These calculated values have been blurred a little, so none is exact.

Question: For substitutional Al on Si site 7 (5 Ti, 2 Ge and 1 Si neighbors) in the amorphous Ti0.50(Si,Ge)0.50 contact layer on Si0.5Ge0.5 (sample 3), what is the bulk-to-site segregation energy in approximate r2SCAN (Ansatz, unrelaxed, k points: 4)? Answer: -0.05 eV.
The entry for vacancy-mediated Sn diffusion on the Zn sublattice in zinc-blende ZnS (neutral) records the approximate r2SCAN meta-GGA maximum E_saddle among steps that move the dopant as about 0.96 eV.
Result for the C_i–Al_Si center in 4H-SiC, approximate HSE06 hybrid DFT level, acceptor ionization energy (1-/0): 1.83 eV.
The minimum segregation energy for Zn-doped Cu at 650 K, according to approximate r2SCAN meta-GGA, is about -0.19 eV.
The approximate HSE06 hybrid DFT number for the binding energy E_b for neutral defects (isolated defects minus complex) of the H_i–F_i center in Ge-I is 1.2 eV.
Question: For PbSnO3/BaZr0.5Ge0.5O3 on PbSnO3(001) (remark: this method failed a lab check: barrier for electrons), what is the conduction band offset of the second layer with respect to the first layer in approximate dielectric-dependent hybrid+SOC? Answer: 2.2 eV.
The conduction band offset of the top layer with respect to the bottom layer for a BiBrTe/gallium selenide van der Waals heterostructure, according to approximate r2SCAN+rVV10 with HSE06 band edges, is -0.78 eV.
For the interface segregation energy E_seg with respect to bulk Si for interstitial lithium at the interface of Si0.5Ge0.5 grown on (001)-oriented silicon (0.84×10¹⁴/cm²) (remark: the alloy is an ordered stand-in), the approximate r2SCAN meta-GGA value is about -0.1 eV.
Method: approximate r2SCAN meta-GGA; property: maximum E_saddle among steps that move the dopant; structure: vacancy-mediated Cu diffusion on the Ta sublattice in rock-salt TaC; value: about 0.47 eV.
The approximate r2SCAN meta-GGA interface segregation energy E_seg with respect to bulk Si for Se in place of Ge or Si at the interface of Si0.5Ge0.5 on Si(110) (1.19×10¹⁴ per cm²) (remark: the alloy is an ordered stand-in) is 0.0 eV.
The value we adopt for the approximate HSE06+SOC bulk-to-site segregation energy of substitutional Ga on Si site 8 (7 Ti and 2 Si neighbors) in the film of the amorphous Ti0.50Si0.50/Si contact (sample 15) is about -0.57 eV.
If approximate HSE06 hybrid DFT is used for O_C in 3C-SiC (F-43m), the resulting donor ionization energy (0/1+) is about 0.0 eV.
For N on O's site next to Na on Sn's site in alpha-SnO (P4/nmm), the approximate r2SCAN meta-GGA lowest total energy found for defects 4.24 Å apart minus that of the nearest pair in the -2 charge state is about -0.5 eV.
In the approximate HSE06 hybrid DFT description of the Nb_Hf–Al_Hf center in monoclinic HfO2, the (2-/1-) thermodynamic transition level above the valence band edge is 4.77 eV.
In the approximate r2SCAN (VASP, relaxed) description of substitutional As on Si site 13 (6 Ti and 2 Si neighbors) in the film of the amorphous Ti0.50Si0.50/Si contact (sample 6), the bulk-to-site segregation energy is about -0.7 eV.
The approximate HSE06 hybrid DFT value of the binding energy E_b for Fermi level at the host's own trapped hole's level (isolated defects minus complex) for the Mg_Ti–F_O center in anatase TiO2 (I41/amd) (remark: the host may rearrange around F_O–Mg_Ti(+1); the host may rearrange around Mg_Ti(+2)) is about 0.4 eV.
